Surrogate-model predictions

formula & theory & remark & work of separation [J/m^2] \\
\hline
HoHg(110)/TaNi2(112) & ML-r2SCAN+rVV10 & - & 3.13 \\
PtSb(10-10)/BAs(110) & ML-r2SCAN+rVV10 & this method failed a lab check: work of separation & 0.67 \\
NiSi2(111)/PbS(111) & ML-r2SCAN+rVV10 & this method failed a lab check: work of separation & 0.51 \\
CuFeO2(01-12)/BiOI(001) & ML-r2SCAN+rVV10 & - & 0.29 \\